However they are worded, all statements below give machine-learned estimates of the named method's results, not calculations or measurements. Some random noise has been added.

Based on ML-estimated r²SCAN+rVV10, the film-substrate work of separation (including relaxation, with the impurity remaining on the surface where it is more stable) for the In(101)-on-N-terminated TaN(0001) (tungsten carbide type) interface carrying 1/4 ML of oxygen (remark: this method has passed no lab check, and failed one on pairs that react) is estimated at about 2.0 J/m².
Modelling Ag(001)/C40-type TaSi2(11-21) with 8.7 atoms/nm² of aluminum between film and substrate (remark: this method has passed no lab check, and failed one on pairs that react) with ML-estimated r²SCAN+rVV10, one finds that the relaxed separation energy per unit area is 2.24 J/m².
According to ML-estimated r²SCAN+rVV10, the relaxed work of separation (cost per unit area of detaching the film, with the impurity on the more favourable face) for the CuPd(110)/rutile-type MgF2(101) interface after the addition of nitrogen at a coverage of 0.25 ML (remark: this method failed a lab check: a work of adhesion's change between two substrates) equals 0.49 J/m².
For Bi(0001) on monoclinic tungsten trioxide-type WO3(001) with 9.2 manganese atoms per square nanometre between them (remark: this method failed a lab check: a work of adhesion's change between two substrates), we find the ML-estimated r²SCAN+rVV10 relaxed work of separation (cost per unit area of detaching the film, with the impurity on the more favourable face) to be 0.3 J/m².
